amorphous SiO2/HfO2 with an oxide layer of 75% Th and 25% Nb | ML-r²SCAN (remark: a learned potential made the glass; this method failed a lab check; the HfO2 is largely crystalline) | ΔVth: -0.289 V
amorphous SiO2/HfO2 with a mixed-oxide dipole layer (50% Gd, 50% Zr) | ML-r²SCAN (remark: a learned potential made the glass; this method failed a lab check; the HfO2 is largely crystalline) | ΔVth: -0.257 V
amorphous SiO2/HfO2 with a mixed-oxide dipole layer (75% Ti, 25% Ca) | ML-r²SCAN (remark: a learned potential made the glass; this method failed a lab check; the HfO2 is largely crystalline) | ΔVth: -0.266 V
amorphous SiO2/HfO2 with an oxide layer of 50% Na and 50% Po | ML-r²SCAN (remark: a learned potential made the glass; this method failed a lab check; the HfO2 is largely crystalline) | ΔVth: -1.265 V
amorphous SiO2/HfO2 with a mixed-oxide dipole layer (50% Ca, 50% Lu) | ML-r²SCAN (remark: a learned potential made the glass; this method failed a lab check; the HfO2 is largely crystalline) | ΔVth: -0.593 V
amorphous SiO2/HfO2 with a mixed-oxide dipole layer (75% Lu, 25% B) | ML-r²SCAN (remark: a learned potential made the glass; this method failed a lab check; the HfO2 is largely crystalline) | ΔVth: -0.204 V
amorphous SiO2/HfO2 with a mixed-oxide dipole layer (75% Ac, 25% Rb) | ML-r²SCAN (remark: a learned potential made the glass; this method failed a lab check; the HfO2 is largely crystalline) | ΔVth: -0.961 V
amorphous SiO2/HfO2 with an oxide layer of 75% C and 25% Te | ML-r²SCAN (remark: a learned potential made the glass; this method failed a lab check; the HfO2 is largely crystalline) | ΔVth: -0.894 V
amorphous SiO2/HfO2 with a mixed-oxide dipole layer (75% Mg, 25% Tl) | ML-r²SCAN (remark: a learned potential made the glass; this method failed a lab check; the HfO2 is largely crystalline) | ΔVth: -0.613 V
amorphous SiO2/HfO2 with a mixed-oxide dipole layer (75% Al, 25% Na) | ML-r²SCAN (remark: a learned potential made the glass; this method failed a lab check; the HfO2 is largely crystalline) | ΔVth: -0.460 V
SiO2/HfO2 (amorphous, dipole layer: Pm oxide, cation dose: 10.9×10¹⁴/cm²) | ML-r²SCAN (remark: a learned potential made the glass; this method failed a lab check; the HfO2 is largely crystalline) | ΔVth: -0.546 V
amorphous SiO2/HfO2 with an oxide layer of 75% Sn and 25% Gd | ML-r²SCAN (remark: a learned potential made the glass; this method failed a lab check; the HfO2 is largely crystalline) | ΔVth: -0.120 V
amorphous SiO2/HfO2 with a mixed-oxide dipole layer (50% Ti, 50% Sn) | ML-r²SCAN (remark: a learned potential made the glass; this method failed a lab check; the HfO2 is largely crystalline) | ΔVth: -0.116 V
amorphous SiO2/HfO2 with a mixed-oxide dipole layer (50% Ac, 50% Lu) | ML-r²SCAN (remark: a learned potential made the glass; this method failed a lab check; the HfO2 is largely crystalline) | ΔVth: -0.428 V
amorphous SiO2/HfO2 with a mixed-oxide dipole layer (50% La, 50% Zr) | ML-r²SCAN (remark: a learned potential made the glass; this method failed a lab check; the HfO2 is largely crystalline) | ΔVth: -0.400 V
amorphous SiO2/HfO2 with an oxide layer of 75% Na and 25% C | ML-r²SCAN (remark: a learned potential made the glass; this method failed a lab check; the HfO2 is largely crystalline) | ΔVth: -1.441 V
amorphous SiO2/HfO2 with an oxide layer of Po | ML-r²SCAN (remark: a learned potential made the glass; this method failed a lab check; the HfO2 is largely crystalline) | ΔVth: -0.844 V
SiO2/HfO2 (amorphous, dipole layer: Ga oxide, cation dose: 10.9×10¹⁴/cm²) | ML-r²SCAN (remark: a learned potential made the glass; this method failed a lab check; the HfO2 is largely crystalline) | ΔVth: 0.134 V
amorphous SiO2/HfO2 with an oxide layer of 75% Ti and 25% Sn | ML-r²SCAN (remark: a learned potential made the glass; this method failed a lab check; the HfO2 is largely crystalline) | ΔVth: -0.130 V
amorphous SiO2/HfO2 with a mixed-oxide dipole layer (75% Nb, 25% P) | ML-r²SCAN (remark: a learned potential made the glass; this method failed a lab check; the HfO2 is largely crystalline) | ΔVth: -0.325 V
amorphous SiO2/HfO2 with an oxide layer of 75% Pb and 25% Sr | ML-r²SCAN (remark: a learned potential made the glass; this method failed a lab check; the HfO2 is largely crystalline) | ΔVth: -1.012 V
amorphous SiO2/HfO2 with a mixed-oxide dipole layer (75% Ag, 25% W) | ML-r²SCAN (remark: a learned potential made the glass; this method failed a lab check; the HfO2 is largely crystalline) | ΔVth: -0.866 V
amorphous SiO2/HfO2 with an oxide layer of 75% Ce and 25% Mo | ML-r²SCAN (remark: a learned potential made the glass; this method failed a lab check; the HfO2 is largely crystalline) | ΔVth: -0.474 V
amorphous SiO2/HfO2 with a mixed-oxide dipole layer (50% Ce, 50% Nb) | ML-r²SCAN (remark: a learned potential made the glass; this method failed a lab check; the HfO2 is largely crystalline) | ΔVth: -0.437 V